Machine-learning estimates for possibly hypothetical materials.

With ML-r2SCAN+rVV10, we obtain for CsPuSnCl6 in C2 an electron effective mass m* of 35 m_0.
Calculations on TeOF2 in P21 with ML-r2SCAN+rVV10 yield an electron effective mass m* of 1.72 m_0.
Calculations on KBaY(BO3)2 in R3m with ML-r²SCAN yield an electron effective mass m* of 0.59 m_0.
With ML-r²SCAN, we obtain for Ho2Pu3TiAg2O12 in P-1 an electron effective mass m* of 14.4 m_0.
Calculations on C28H24CoI6O8 in P-1 with ML-r2SCAN+rVV10 yield an electron effective mass m* of 9.7 m_0.
Calculations on ScAlNiMoO6 in P-1 with ML-r2SCAN+U yield an electron effective mass m* of 7.0 m_0.
With ML-r2SCAN+U, we obtain for LiMn2FeO4 in Ama2 an electron effective mass m* of 2.43 m_0.
With ML-r²SCAN, we obtain for BiGa2TlO6 in C2/c an electron effective mass m* of 1.06 m_0.
With ML-r2SCAN+rVV10, we obtain for BaSb2S4 in I422 an electron effective mass m* of 0.53 m_0.
Calculations on Ti3RuIBrO3 in I-42m with ML-r2SCAN+rVV10 yield an electron effective mass m* of 1.59 m_0.
With ML-r²SCAN, we obtain for HfSnSb4O14 in Ama2 an electron effective mass m* of 0.32 m_0.
Calculations on Cs6TiCdTe5S in C2/m with ML-r2SCAN+rVV10 yield an electron effective mass m* of 6.2 m_0.
Calculations on La2Ag5Sb3Br20 in P-1 with ML-r2SCAN+rVV10 yield an electron effective mass m* of 2.55 m_0.
With ML-r²SCAN, we obtain for MgF2 in I-42d an electron effective mass m* of 0.58 m_0.
With ML-r2SCAN+rVV10, we obtain for CsNaAgSb in P21/m an electron effective mass m* of 0.35 m_0.
Calculations on Rb2NaCaCl5 in Cmc21 with ML-r2SCAN+rVV10 yield an electron effective mass m* of 0.51 m_0.
Calculations on TlC6HO4Cl2·2H2O in P21/c with ML-r2SCAN+rVV10 yield an electron effective mass m* of 3.5 m_0.
Calculations on MgSc2S4 in C2/m with ML-r2SCAN+rVV10 yield an electron effective mass m* of 0.67 m_0.
With ML-r2SCAN+rVV10, we obtain for C10H18Mg2N4O10 in P-1 an electron effective mass m* of 9.5 m_0.
With ML-r2SCAN+rVV10, we obtain for HgCaGeS4 in P21/m an electron effective mass m* of 0.39 m_0.
Calculations on K5Rb4Mg2Ag3Cl16 in P-1 with ML-r2SCAN+rVV10 yield an electron effective mass m* of 0.48 m_0.
With ML-r²SCAN, we obtain for K2LuCuPtF11 in P42/mmc an electron effective mass m* of 10.7 m_0.
With ML-r2SCAN+rVV10, we obtain for C12H21NO2 in Cc an electron effective mass m* of 6.4 m_0.
With ML-r2SCAN+rVV10, we obtain for BaLaCuTe3 in Pna21 an electron effective mass m* of 0.57 m_0.
Calculations on Rb2NaVCl6 in Ima2 with ML-r2SCAN+U+rVV10 yield an electron effective mass m* of 14.1 m_0.
Calculations on Cs3K5Rb2Be5Br20 in P21/m with ML-r2SCAN+rVV10 yield an electron effective mass m* of 0.40 m_0.
Calculations on CuBeP2O7 in C2 with ML-r²SCAN yield an electron effective mass m* of 16.8 m_0.
Calculations on MgGa4GeSi3O15 in P21/m (carriers: electrons) with ML-HSE06 with spin-orbit coupling where it matters, over all directions yield an electron effective mass m* of 0.42 m_0.
With ML-r2SCAN+rVV10, we obtain for GaPSe4 in C2/c an electron effective mass m* of 0.87 m_0.
Calculations on YScO2S in P21/m with ML-r²SCAN yield an electron effective mass m* of 1.06 m_0.
With ML-r2SCAN+rVV10, we obtain for NaLiZnTe2 in P1 an electron effective mass m* of 0.253 m_0.
With ML-r2SCAN+rVV10, we obtain for Bi4In2Se9 in P-3c1 an electron effective mass m* of 0.213 m_0.